CaLa2Ga6Ni7Sb4Rh3 (P-4m2) by ML-DFT (r2SCAN) (remark: probably metallic, and in good metals electrons carry most of the heat) → minimum lattice thermal conductivity 0.797 W m-1 K-1